Output of a DFT surrogate for materials that may not exist (not simulated directly).

With an ML model of a dielectric-dependent hybrid + SOC, we obtain for the junction between KNbO3 and KTaxNb1−xO3 (x = 0.75) (substrate: SrZr0.25Ti0.75O3(001)) (remark: this method failed a lab check) a conduction band step from the first layer to the second layer of 0.44 eV.